Learned estimates of DFT results for real and hypothetical materials

ML-r2SCAN meta-GGA run on Cr2NbSn [P63/mmc] finished: predicted band-gap energy = 0.00 eV
ML-r2SCAN meta-GGA run on Y3NiHg3Si2 [P-62m] finished: shear modulus μ = 52 GPa
ML-HSE06 hybrid DFT run on AlIn2SbSe5 [P1] finished: high-frequency dielectric constant ε∞ = 9.0
an ML model of the study of a defect (r2SCAN, against HSE06's band edges) run on NaCuTe [I41md], Pb on Na's site (remark: further charges may be stable) finished: formation energy of the defect with the Fermi level at mid-gap, under growth conditions that favour it = 1.28 eV
ML-r2SCAN meta-GGA run on a-Hf20.8Nb10.7O68.5 (remark: a learned potential made the glass) finished: static relative permittivity εr = 20.3
ML-r2SCAN meta-GGA run on a-Al–O–N (42.6 at.% Al, 44.2 at.% O and 13.2 at.% N) (remark: a learned potential made the glass) finished: predicted band gap (tail states included) = 3.14 eV
ML-r2SCAN and r2SCAN+rVV10 run on Ra3In2Ag3BiTe9 [P-1] finished: high-frequency dielectric constant ε∞ = 9.4
ML-r2SCAN+rVV10 run on SnF3(100)/CuAu(001) interface (remark: this method failed a lab check) finished: separation work = 0.85 J/m2
ML-r2SCAN+rVV10 with HSE06 band edges run on NdPdBi(100)/BaZrN2(001) heterostructure (remark: 4f levels left out) finished: hole barrier from NdPdBi into BaZrN2 = 1.27 eV
ML-r2SCAN meta-GGA run on PbCd2F8 [R3] finished: direction-averaged phonon thermal conductivity of the isotopically pure crystal at 300 K from the Boltzmann transport equation with r2SCAN = 1.71 W/(m·K)
ML-r2SCAN+rVV10 run on a-Si–La–O–N (33.9 at.% Si, 6 at.% La, 26.4 at.% O and 33.6 at.% N) (remark: a learned potential made the glass) finished: Young modulus = 144 GPa
an ML model of the study of adsorption in HSE06 (starting from r2SCAN's structures) run on Tb5As4Te [Immm], (010) surface finished: HSE06-calculated hydrogen adsorption energy ΔE_H = 0.37 eV